Predictions of a model fitted to DFT for real and hypothetical materials (not first-principles results).

Q: What does ML-r²SCAN+rVV10 give for La2NiSb4 (P-4m2)?
A: The K_0 is 70 GPa.

Q: What does ML-r²SCAN+rVV10 give for AlIn2K3S3Te3 (I212121)?
A: The K_0 is 23.3 GPa.

Task: estimate the ML-r²SCAN result for OTi6U (P-1).
Answer: K_0 118 GPa

Q: What does ML-r²SCAN give for Ni2Al2O7 (C2/m)?
A: The K_0 is 131 GPa.

Task: estimate the ML-r²SCAN+rVV10 result for K2Na4Zn2O5 (P42/mnm).
Answer: K_0 60 GPa

Q: What does ML-r²SCAN give for Ir4La3P4 (Immm)?
A: The K_0 is 157 GPa.

Q: What does ML-GGA-PBEsol give for V4Si5As3 (C2)?
A: The K_0 is 168 GPa.

Q: What does ML-r²SCAN give for Ca3MoO6 (R-3)?
A: The K_0 is 118 GPa.

Task: estimate the ML-r²SCAN+rVV10 result for gadolinium iodide (R-3).
Answer: K_0 12.0 GPa

Task: estimate the ML-r²SCAN result for GaLiO4Si (Imma).
Answer: K_0 186 GPa

Task: estimate the ML-r²SCAN result for Zr3AlO (Cmcm).
Answer: K_0 143 GPa

Q: What does ML-r²SCAN+rVV10 give for CoOF (Pnma)?
A: The K_0 is 103 GPa.

Q: What does ML-r²SCAN give for BaIrRhSn2 (P4/nmm)?
A: The K_0 is 98 GPa.

Task: estimate the ML-r²SCAN result for CoFe3Ga2 (P63/mmc).
Answer: K_0 149 GPa

Q: What does ML-r²SCAN give for Ga8Li8Mg2N31P13SiSr8 (P1)?
A: The K_0 is 106 GPa.

Q: What does ML-r²SCAN+U give for NiAl2SnO6 (P-3m1)?
A: The K_0 is 194 GPa.

Q: What does ML-r²SCAN give for Zn2GaTaN4 (Pbca)?
A: The K_0 is 165 GPa.

Q: What does ML-GGA-PBEsol give for Cu3Li6Pu4S15TlU2 (P4mm)?
A: The K_0 is 58 GPa.

Q: What does ML-r²SCAN give for Na7CuCoSi3O12 (P1)?
A: The K_0 is 67 GPa.

Q: What does ML-GGA-PBEsol give for ScYNb4 (P-3m1)?
A: The K_0 is 108 GPa.

Task: estimate the ML-r²SCAN+U result for Na2O13P2V3 (Pccn).
Answer: K_0 76 GPa

Task: estimate the ML-r²SCAN result for AlY8 (I4/mmm).
Answer: K_0 42.1 GPa

Q: What does ML-r²SCAN give for Zr8AlGa7Sb8O48 (C2)?
A: The K_0 is 211 GPa.

Q: What does ML-r²SCAN give for cesium telluride (Fm-3m)?
A: The K_0 is 11.1 GPa.